According to ML-DFT (r2SCAN), Pt2HfGa in Fm-3m, cubic has an electron-phonon resistivity at 300 K of 74 μΩ cm.
At the ML-DFT (r2SCAN) level, the point defect Vac_Zr[0] in zirconium vanadate in C2/c, monoclinic (Zr-rich) shows a ΔE_f of 15.72 eV.
At the ML-r2SCAN+rVV10 level, the (10-10) face of La6Co3Te6Ru in P3m1, trigonal shows a work function of 3.67 eV.
At the ML-r2SCAN+rVV10 level, an Immm V3B4 (001)/F-43m copper(I) chloride (110) stack (remark: this method failed a lab check) shows a work of separation per unit area of 2.49 J/m2.
According to ML-r2SCAN with HSE06 band edges, the diamond (111)–Au3Cu interface (remark: this method failed a lab check) has an n-SBH of 4.06 eV.
At the ML-hybrid DFT (HSE06) level, Rb6VRh2F18 in P21, monoclinic shows an estimated bandgap energy of 1.93 eV.
At the ML-DFT (r2SCAN) level, Mg5Au4Ge in P4/mmm, tetragonal shows a bulk modulus K of 82 GPa.
According to ML-DFT (r2SCAN), the point defect V_Sn[0] in Ba3Sn5 in Cmcm, orthorhombic (Sn-rich) has a ΔE_f of 0.89 eV.